Wherever a method is named below, the value is a machine-learned estimate of what it would give, not a calculation or measurement. Some random noise has been added.

What does estimated HSE06 give for the pairwise binding energy of a single H atom replacing O next to the Fe_Al substitutional defect in α-Al2O3 (remark: all defects neutral)? 1.0 eV.
Turning to Bi at a site normally held by Hf adjacent to W at an interstitial site in polar orthorhombic HfO2, the estimated HSE06 neutral-pair binding energy (positive when the pair is more stable than its separate neutral parts) amounts to 1.6 eV.
Result for the Co-on-Zn substitution directly beside P substituting for Zn in ZnSe (F-43m), estimated HSE06 level, pairing energy (isolated neutral defects minus neutral pair, positive if bound): 1.9 eV.
Note that the estimated HSE06 binding energy for the Mo interstitial and the S interstitial side by side in quartz-type GeO2 (remark: all defects neutral) is 4.16 eV.
The estimated HSE06 functional places the neutral complex binding energy for rhombohedral LaAlO3 containing Ga at a site normally held by Al and C on the O sublattice as nearest neighbours at 0.20 eV.
The estimated HSE06 value of the binding energy (energy released when two neutral defects form a neutral pair) for the Na_i defect in the first coordination shell of a single Te atom replacing As in zinc-blende GaAs is 0.36 eV.
At the estimated HSE06 level, the binding energy (cost of moving the two defects far apart, all species neutral) for one Hf atom in an interstitial position and Si on the O sublattice on neighbouring sites in CeO2 is 1.2 eV.
Question: For SrTiO3 with Na substituting for Sr sitting right next to substitutional C on the O site, what is the pair binding strength (energy by which the neutral pair lies below its separate neutral constituents) in estimated HSE06? Answer: 0.0 eV.
